Surrogate-model predictions

Formula, Theory, Work of separation [J m⁻²]
Bi2Sn2O7(110) covered by Si2N2O(110), estimated r2SCAN+rVV10, 1.54